TiO2(110) (P42/mnm)/rhombohedral Ba3Nb2O8(01-12) heterointerface | ML-r2SCAN+rVV10 with HSE06 band edges | Ev(TiO2) - Ev(Ba3Nb2O8) 0.3 eV
P63/mmc YCuO2(11-20) on Pnma SrV2O6(100) | ML-r2SCAN+rVV10 with HSE06 band edges | Ev(YCuO2) - Ev(SrV2O6) 3.1 eV